Surrogate-model predictions

ML-predicted r²SCAN run on Si, diffusion of the Be_Si-v_Si complex, 1- charge state finished: migration barrier = 1.37 eV
estimated r²SCAN run on GaAs, W hopping between interstitial positions, neutral charge state finished: migration barrier = 1.24 eV
surrogate HSE run on diamond-cubic C, diffusion of the Al_C-v_C complex, 1- charge state finished: migration barrier = 8.27 eV
ML-estimated HSE run on 3C-SiC, diffusion of the S_Si-v_Si complex, 2- charge state finished: migration barrier = 4.68 eV
estimated r²SCAN run on rhombohedral YOF, diffusion of the Li_Y-v_Y complex, 5- charge state finished: migration barrier = 2.42 eV
ML-r²SCAN run on zincblende BN, Pt hopping between interstitial positions, neutral charge state finished: migration barrier = 1.55 eV
estimated r²SCAN run on zincblende ZnS, Si hopping between interstitial positions, neutral charge state finished: migration barrier = 0.8 eV